Estimates, from a fitted model

Columns: ML-estimated Debye temperature [K]; ML-estimated elastic modulus E [GPa]; ML-estimated enthalpy of formation ΔH_f [eV/at.]
Co2OSi4 | 544, 223, -0.71
VSeIr | 272, 162, -0.53
YbAgSe | 199, 74, -1.25
TbGeB2 | 489, 221, -0.62
Pr0.98Sb0.81Te1.15Se0.06 | 220, 81, -1.35
Nb0.07Ta0.93 | 255, 181, -0.03
SrSi12Pt4 | 300, 90, -0.44
Ni0.05Zr0.5Pb0.5Te3 | 156, 38.5, -0.52
F-43m CoAlTaGe | 361, 209, -0.40
Mo5Si1.85P1.15 | 435, 300, -0.42
ScGe0.188O0.752 | 563, 202, -2.73
ZnMn2P2 | 355, 108, -0.50
HoInMn | 245, 98, -0.37
La3Ni20As6 | 325, 148, -0.47
Fe3Ir | 354, 205, -0.07
Zr2Ni0.2Fe0.8 | 249, 75, -0.22
TbRbTe3Au | 143, 36.0, -1.04
NdCo3H6 | 446, 133, -0.26
ScGeTe3 | 188, 43.2, -0.75
OsGe2 | 383, 242, -0.10
ScPd2 | 289, 142, -0.84
Fe5Si2P | 482, 234, -0.41
KRu2Te3 | 169, 42.8, -0.45
Cr3Co | 530, 267, 0.04
TlZnSb | 147, 37.4, -0.07
Ba0.13Sr0.87Pb3 | 134, 47.0, -0.43
AlAuTa2 | 276, 211, -0.26
Pr2Zn3Si6 | 385, 128, -0.43
BIr | 310, 233, -0.23
GePb2 | 141, 39.9, 0.14
Fe0.0216Rh1.0584Ge | 323, 173, -0.56
MnAl2 | 527, 176, -0.22